Q: What is the ML-estimated coefficient of thermal conductivity of Ag2SnSe1.41S1.59?
A: 0.420 W/(m K).
Q: What is the ML-estimated coefficient of thermal conductivity of Fe12Sb5?
A: 13.5 W/(m K).
Q: What is the ML-estimated coefficient of thermal conductivity of YSbSe3?
A: 1.02 W/(m K).
Q: What is the ML-estimated coefficient of thermal conductivity of CaSePbO6?
A: 4.11 W/(m K).
Q: What is the ML-estimated coefficient of thermal conductivity of magnesium monoiodide?
A: 13.0 W/(m K).
Q: What is the ML-estimated coefficient of thermal conductivity of scandium pyrogermanate?
A: 6.3 W/(m K).
Q: What is the ML-estimated coefficient of thermal conductivity of NdNiIn (space group F-43m, no. 216)?
A: 10.5 W/(m K).
Q: What is the ML-estimated coefficient of thermal conductivity of BPbNi (space group F-43m, no. 216)?
A: 27.7 W/(m K).
Q: What is the ML-estimated coefficient of thermal conductivity of Ca1.008Mg0.984Fe0.0045Ga0.0005Ba0.003C2O6 (space group R-3)?
A: 5.2 W/(m K).